Estimated by a model fitted to DFT

{"formula": "4H-SiC", "case": "N_C-Sn_Si complex", "xc": "ML-HSE06", "binding energy at E_F = the valence band's top [eV]": 0.15}